Machine-learning estimates for known or invented materials (not first-principles results).

1. GeO (space group Pca21), Ni on Ge's site: ML-HSE06 hybrid DFT (remark: further charges may be stable) charge-state transition level (0/1−) referenced to the VBM 1.27 eV
2. AgIn2SbTe2 (space group C2/m), Sb on In's site: ML-HSE06 hybrid DFT (remark: further charges may be stable) charge-state transition level (0/1−) referenced to the VBM 0.69 eV
3. cubic ZnRh2Se4 (zinc rhodium selenide) (space group Fd-3m), vanadium-for-Rh substitution: ML-r²SCAN with HSE06 band edges (remark: further charges may be stable) charge-state transition level (0/1−) referenced to the VBM 1.05 eV
4. ZnGeP2 (space group I-42d), P vacancy: ML-DD-RSH-CAM (remark: further charges may be stable) charge-state transition level (0/1−) referenced to the VBM 0.89 eV
5. tetragonal SrPd2S3 (strontium palladium sulfide) (space group P41212), S antisite on the Pd site (SPd): ML-HSE06 hybrid DFT (remark: further charges may be stable) charge-state transition level (0/1−) referenced to the VBM 1.31 eV
6. orthorhombic aluminum(III) oxide (Al2O3) (space group Pbam), Y-for-Al substitution (YAl): ML-DD-RSH-CAM (remark: further charges may be stable) charge-state transition level (0/1−) referenced to the VBM 8.16 eV
7. orthorhombic Nb2Ni3Se8 (niobium nickel selenide) (space group Pbam), Ti-for-Nb substitution (TiNb): ML-r²SCAN with HSE06 band edges (remark: further charges may be stable) charge-state transition level (0/1−) referenced to the VBM 0.17 eV
8. rhombohedral gallium monoselenide (GaSe) (space group R3m), F-for-Se substitution (FSe): ML-DD-RSH-CAM (remark: further charges may be stable) charge-state transition level (0/1−) referenced to the VBM 1.12 eV
9. ZnAl2GeN4 (space group P-42m), B on N's site: ML-r²SCAN with HSE06 band edges (remark: further charges may be stable) charge-state transition level (0/1−) referenced to the VBM 2.53 eV
10. orthorhombic Li5TaO5 (lithium tantalum oxide) (space group F222), O self-interstitial (O_i): ML-r²SCAN with HSE06 band edges (remark: further charges may be stable) charge-state transition level (0/1−) referenced to the VBM 2.33 eV
11. CaY2ZrO6 (space group R3), Li on Ca's site: ML-DD-RSH-CAM (remark: further charges may be stable) charge-state transition level (0/1−) referenced to the VBM 2.12 eV
12. monoclinic RaHf(PO4)2 (space group C2/m), In-for-O substitution (InO): ML-DD-RSH-CAM (remark: further charges may be stable) charge-state transition level (0/1−) referenced to the VBM 6.58 eV